| Formula | Theory | Remark | Conduction-band offset (SrHf0.25Sn0.75O3 minus Ba0.5Pb0.5Zr0.5Sn0.5O3) [eV] |
|---|---|---|---|
| Ba0.5Pb0.5Zr0.5Sn0.5O3/SrHf0.25Sn0.75O3 on BaSnO3(001) | an ML model of a dielectric-dependent hybrid with spin–orbit coupling | this method failed a lab check | -0.3 |